Cs2AgScI6(111) slab in Fm-3m by ML-DFT (r2SCAN) → ionization potential (IP) 5.64 eV
NiInSnS4(100) slab in I-4 by ML-DFT (r2SCAN) → ionization potential (IP) 5.66 eV
Cs5SrTaTe6S4(112) slab in P4/nmm by ML-r2SCAN+rVV10 → ionization potential (IP) 3.80 eV
CuBe2GaSe2 in I-4m2, (001) surface by ML-r2SCAN+rVV10 → ionization potential (IP) 4.46 eV
Cs3CaH5(100) slab in Immm by ML-DFT (r2SCAN) → ionization potential (IP) 3.52 eV
WSb2O6(21-1) slab in P2_1/c by ML-DFT (r2SCAN) → ionization potential (IP) 6.79 eV
Rb2MgH4(001) slab in I4/mmm by ML-DFT (r2SCAN) → ionization potential (IP) 3.49 eV
Zn16S15(100) slab in I-43m by ML-r2SCAN+rVV10 → ionization potential (IP) 5.78 eV
SnTa(PO4)3(01-18) slab in R3c by ML-DFT (r2SCAN) → ionization potential (IP) 7.74 eV
Ag2PbGeS4(010) slab in Ama2 by ML-DFT (r2SCAN) → ionization potential (IP) 5.72 eV
Na3LiW2Mo4Se8(100) slab in P-1 by ML-DFT (r2SCAN) → ionization potential (IP) 3.39 eV
RuIrInTeSe2(001) slab in P2_1 by ML-r2SCAN+rVV10 → ionization potential (IP) 4.89 eV
Ag2HgZrTe2Se2(100) slab in C2 by ML-r2SCAN+rVV10 → ionization potential (IP) 5.23 eV
Cu3Gd4O9(02-27) slab in R32 by ML-DFT (r2SCAN) → ionization potential (IP) 4.76 eV
C12H12CoO6(10-1) slab in P2_1/c by ML-DFT (r2SCAN) → ionization potential (IP) 4.66 eV
Gd2MnWO6(111) slab in P2_1/c by ML-DFT (r2SCAN) → ionization potential (IP) 4.00 eV
Sm6SeO12 in Imma, (001) surface by ML-r2SCAN+rVV10 (remark: 4f levels left out) → ionization potential (IP) 5.47 eV
IrTi5O12 in Cmmm, (100) surface by ML-DFT (r2SCAN) → ionization potential (IP) 6.44 eV
Cs2Ba2CdTe2Se3(20-1) slab in Cm by ML-DFT (r2SCAN) → ionization potential (IP) 3.52 eV
CuPF6(111) slab in Fm-3m by ML-DFT (r2SCAN) → ionization potential (IP) 5.81 eV
C26H24N2O10S2Zn(01-1) slab in P-1 by ML-r2SCAN+rVV10 → ionization potential (IP) 5.83 eV
Na2CuSbSe4(100) slab in I-4 by ML-DFT (r2SCAN) → ionization potential (IP) 5.30 eV
Si7C6 in P2221, (100) surface by ML-r2SCAN+rVV10 → ionization potential (IP) 5.16 eV
FrSbP2Se6(2-1-12) slab in P312 by ML-r2SCAN+rVV10 → ionization potential (IP) 5.22 eV
MoO2(0001) slab in R-3m by ML-r2SCAN+rVV10 → ionization potential (IP) 6.62 eV
CdBe2Te3(010) slab in Imm2 by ML-DFT (r2SCAN) → ionization potential (IP) 5.47 eV
Be2CuO2H(0001) slab in R-3m by ML-DFT (r2SCAN) → ionization potential (IP) 3.74 eV
ordered Zr0.5Ti0.5O2(100) slab in P2_1/c by ML-DFT (r2SCAN) → ionization potential (IP) 7.83 eV
Li2Sn3Cl8(100) slab in C2/m by ML-DFT (r2SCAN) → ionization potential (IP) 6.52 eV
BaHfSe3(510) slab in C222_1 by ML-r2SCAN+rVV10 → ionization potential (IP) 5.32 eV
K2RuO3(0001) slab in P6_3/m by ML-DFT (r2SCAN) → ionization potential (IP) 2.83 eV
BaCN2(0001) slab in R-3m by ML-DFT (r2SCAN) → ionization potential (IP) 3.56 eV